Estimated by a model fitted to DFT

{"formula": "TaAs2(20-1) [C2/m] on a PdCoO2(01-12) [R-3m] substrate", "xc": "estimated r2SCAN+rVV10", "work of separation [J/m²]": 1.6}
{"formula": "TiSe2(0001) [P-3m1] on a WC(10-10) [P-6m2] substrate", "xc": "estimated r2SCAN+rVV10", "work of separation [J/m²]": 0.42}
{"formula": "Nb2B3(010) [Cmcm] on a WTe2(001) [Pmn21] substrate", "xc": "estimated r2SCAN+rVV10", "work of separation [J/m²]": 1.67}
{"formula": "Tm(0001) [P63/mmc] on a NbC(100) [Fm-3m] substrate", "xc": "estimated r2SCAN+rVV10", "work of separation [J/m²]": 3.04}
{"formula": "Ir(111) bonded to orthorhombic perovskite-type LaGaO3(120)", "xc": "estimated r2SCAN+rVV10", "remark": "this method failed a lab check: a work of adhesion's change between two substrates", "work of separation [J/m²]": 1.57}
{"formula": "R-3m LiPb(11-20) on C2/c YNbO4(010)", "xc": "estimated r2SCAN+rVV10", "remark": "this method failed a lab check: work of separation", "work of separation [J/m²]": 0.79}
{"formula": "RuO2(100) [P42/mnm] on a Mg(10-11) [P63/mmc] substrate", "xc": "estimated r2SCAN+rVV10", "work of separation [J/m²]": 3.68}
{"formula": "CoGa(111) [Pm-3m] on a Sc2C(0001) [P-3m1] substrate", "xc": "estimated r2SCAN+rVV10", "work of separation [J/m²]": 3.58}
{"formula": "VRh3(100) [Pm-3m] on a Cu(111) [Fm-3m] substrate", "xc": "estimated r2SCAN+rVV10", "work of separation [J/m²]": 4.06}
{"formula": "Pm-3m YZn(100) on Fd-3m Si(110)", "xc": "estimated r2SCAN+rVV10", "remark": "this method failed a lab check: work of separation", "work of separation [J/m²]": 3.22}
{"formula": "TaB2(10-11) [P6/mmm] on a ZrW2(110) [Fd-3m] substrate", "xc": "estimated r2SCAN+rVV10", "work of separation [J/m²]": 4.59}
{"formula": "Pm-3m PrHg(100) on I4/mmm Pa(110)", "xc": "estimated r2SCAN+rVV10", "work of separation [J/m²]": 2.58}
{"formula": "Ag2GeS3(110) [Cmc21] on a CsF(100) [Fm-3m] substrate", "xc": "estimated r2SCAN+rVV10", "work of separation [J/m²]": 0.26}
{"formula": "Si2N2O(100) [Cmc21] on a NiF2(101) [P42/mnm] substrate", "xc": "estimated r2SCAN+rVV10", "work of separation [J/m²]": 2.67}
{"formula": "Cr(110) bonded to anti-CdI2-type Nb2C(01−11)", "xc": "estimated r2SCAN+rVV10", "remark": "this method has passed no lab check, and failed one on pairs that react", "work of separation [J/m²]": 4.08}
{"formula": "Mo(110) [Im-3m] on a RbCl(100) [Fm-3m] substrate", "xc": "estimated r2SCAN+rVV10", "remark": "this method failed a lab check: work of separation", "work of separation [J/m²]": 0.32}